Estimates, from a fitted model

# ML-estimated work function [eV]; ML-estimated melting point [K]
ZnSb2Te4 is 4.97 782
BaNaInS3 (space group Cmcm, no. 63) is 4.36 1246
Zn1.57In0.43N2 is 4.51 1449
AgSeCoC is 4.61 996
Cs2.92Rb0.08Sb is 1.64 803
LiFeS2 is 5.12 1153
Ta2.8Ti0.2NiS6 is 5.04 1626
Cs2Se is 2.35 919